Machine-learning estimates, not calculations

estimated r²SCAN+rVV10 predicts that cubic NaBr(110) with a cubic BaZrO$_3$(110) overlayer has a work of separation of 1 J/m².
estimated r²SCAN+rVV10 gives orthorhombic CaAg(001) with a cubic V$_3$Sb(110) overlayer a work of separation of 2.4 J/m².
estimated r²SCAN+rVV10 gives hexagonal TiB$_2$(10$\bar{1}$2) with a cubic Ir$_3$Ge$_7$(100) overlayer a work of separation of 3.4 J/m².
estimated r²SCAN+rVV10 gives cubic AgBr(100) with a L12 NbIr$_3$(111) overlayer (remark: this method failed a lab check: work of separation) a work of separation of 1.5 J/m².
estimated r²SCAN+rVV10 gives hexagonal LaZn$_5$(11$\bar{2}$1) with a cubic MgAu(110) overlayer a work of separation of 2 J/m².
estimated r²SCAN+rVV10 gives Pd(001) deposited on Y$_2$SiO$_5$(001) (remark: this method failed a lab check: a work of adhesion's change between two substrates) a work of separation of 1.1 J/m².
estimated r²SCAN+rVV10 gives rhombohedral LiPb(10$\bar{1}$1) with a tetragonal Ta$_2$Ni(101) overlayer a work of separation of 2.6 J/m².
estimated r²SCAN+rVV10 predicts that perovskite LaLuO$_3$(001) with a bcc Li(110) overlayer (remark: this method failed a lab check: work of separation) has a work of separation of 1.2 J/m².
estimated r²SCAN+rVV10 predicts that α-Ti$_2$Se(110) with a hexagonal YB$_2$(10$\bar{1}$1) overlayer has a work of separation of 2.9 J/m².
estimated r²SCAN+rVV10 predicts that monoclinic As$_2$Te$_3$(001) with a rhombohedral RbNdS$_2$(0001) overlayer has a work of separation of 0.3 J/m².
estimated r²SCAN+rVV10 gives Os(0001) deposited on NaTaO$_3$(010) (remark: this method failed a lab check: a work of adhesion's change between two substrates) a work of separation of 1 J/m².
estimated r²SCAN+rVV10 predicts that R-3m Bi(01-15) on P4/mmm FePd(101) has a work of separation of 1.8 J/m².